Learned estimates of DFT results for materials that may not exist (not first-principles results).

silver bismuth diselenide (P-6m2); ML-G0W0 with spin-orbit coupling; predicted band-gap energy: 0.37 eV
nickel trialuminide (Cm); ML-r²SCAN; bulk elastic modulus: 122 GPa
amorphous C56N27W7H10 at 2.307 g/cm³; ML-r2SCAN+rVV10 (remark: a learned potential made the glass); formation energy E_f: 0.01 eV per atom
Ga7Te10 (R32), Ta on Te's site; an ML model of the study of a defect (r2SCAN+rVV10, against HSE06's band edges) (remark: further charges may be stable); mid-gap defect formation energy in the most favourable chemical-potential limit: 3.92 eV
Y3ScO6 (Ia-3), Cr on Y's site; ML-r2SCAN with HSE06 band edges (remark: further charges may be stable); (0/-) level relative to the valence band maximum: 4.29 eV
Ag4In2SbTe2I3 (P-4m2); ML-r2SCAN+rVV10; bulk elastic modulus: 34.3 GPa
SrNi2As (R-3m); ML-r²SCAN; plasma frequency: 4.73 eV
NaErS2 (R-3m), zirconium-on-erbium substitution; ML-r2SCAN with HSE06 band edges (remark: further charges may be stable; 4f levels left out); (+/0) level relative to the valence band maximum: 2.51 eV
BiPS3 (P21/c), neutral sulfur monovacancy, S-rich; ML-r2SCAN+rVV10; defect formation energy: 1.16 eV
In0.43Zn0.39Ga0.18O1.305 glass; ML-r²SCAN (remark: a learned potential made the glass); zero-frequency dielectric constant: 14.2
GaMgCo4 (F-43m); ML-r²SCAN; bulk elastic modulus: 144 GPa
LaNiB3O7 (Cmme); ML-HSE06; electronic contribution to the dielectric constant: 3.54